# Neural-network predictions for materials that may not exist

formula  space group  theory  ε″ (interband, 5 eV)
OGa2Al  Cmcm  ML-r²SCAN  4.2
Nb10GaSb2C9  Amm2  ML-r²SCAN  12
Ag2 Rb1 Sn1  P63/mmc  ML-r²SCAN  3.4
Co3 Mg3 Nd4 Y1 Zr2  Cmcm  ML-r²SCAN  5.3